ML-r2SCAN predicts that SiGe(110) with an ErPt3 overlayer has a γ_int of -0.16 J/m2. ML-r2SCAN gives Si(111) with a Nb3Sn overlayer, with interfacial Pt a γ_int of -0.30 J/m2. ML-r2SCAN gives AlN(0001) with a Nb3Pt overlayer a γ_int of 2.30 J/m2. ML-r2SCAN predicts that Li on Ga2AsSb(001) has a γ_int of -2.62 J/m2. ML-r2SCAN gives ScZn on In2AsP(001) a γ_int of -0.88 J/m2. ML-r2SCAN predicts that H-terminated diamond(001) with an Y5Si3 overlayer has a γ_int of 1.36 J/m2. ML-r2SCAN predicts that InGaP2(110) with a Pd overlayer has a γ_int of -2.21 J/m2. ML-r2SCAN gives AlAs(001) with a CuGa2 overlayer a γ_int of 0.76 J/m2. ML-r2SCAN predicts that AlGaN2(0001) with a MgGa2 overlayer has a γ_int of 0.90 J/m2. ML-r2SCAN predicts that c-BN(110) with a LaPt2 overlayer has a γ_int of 3.32 J/m2. ML-r2SCAN predicts that AlGaAs2(001) with a Ti2In5 overlayer has a γ_int of 0.67 J/m2. ML-r2SCAN predicts that 4H-SiC(000-1) with a NbCrN overlayer has a γ_int of 0.49 J/m2. ML-r2SCAN gives β-Ga2O3(001) with a VCoSi overlayer a γ_int of 1.88 J/m2. ML-r2SCAN predicts that SiGe(110) with a HfPt3 overlayer has a γ_int of 0.72 J/m2. ML-r2SCAN gives InAs(001) with an ErPt2 overlayer a γ_int of 0.48 J/m2. ML-r2SCAN predicts that O-terminated diamond(001) with a Pd2B overlayer has a γ_int of -1.23 J/m2. ML-r2SCAN predicts that GaSb(110) with a W5Si3 overlayer has a γ_int of 1.47 J/m2. ML-r2SCAN predicts that HfGe2 on Si(001) has a γ_int of 0.70 J/m2. ML-r2SCAN gives F-terminated diamond(111) with a Sn overlayer a γ_int of -5.02 J/m2. ML-r2SCAN predicts that Ga2AsSb(110) with a Zr2Ni overlayer has a γ_int of -0.37 J/m2. ML-r2SCAN gives Si(110) with a VNi3 overlayer a γ_int of -0.15 J/m2. ML-r2SCAN gives TiIr3 on α-Ga2O3(0001) a γ_int of 1.03 J/m2. ML-r2SCAN gives RuAl on AlN(10-10) a γ_int of 2.54 J/m2. ML-r2SCAN predicts that Nb2Se3 on Si(110), with segregated Ge has a γ_int of 1.02 J/m2.